Estimated by a model fitted to DFT

hexagonal GaN, Y_{Ga}-As_{N} associate by surrogate HSE06 hybrid DFT (remark: shallow levels aren't counted) → (4+/2+) CTL below the CBM 3.18 eV
wurtzite ZnO, Zn_{i}-Hf_{Zn} associate by ML-HSE06 hybrid DFT → binding energy of the complex for (Hf_{Zn}–Zn_{i}) (q = +2) from Hf_{Zn} (q = +2) + Zn_{i} (q = +2) + 2 e⁻ (positive if bound) -0.7 eV
sinoite (Si2N2O), Te_{N}-N_{O} associate by ML-estimated HSE06 hybrid DFT → binding energy of the complex for (N_{O}–Te_{N}) (q = +1) from N_{O} (q = 0) + Te_{N} (q = +1) (positive if bound) 0.48 eV
fluorite-type NiSi2, diffusion of the Sc_{Ni}-v_{Ni} complex by surrogate r2SCAN meta-GGA → migration barrier 3.36 eV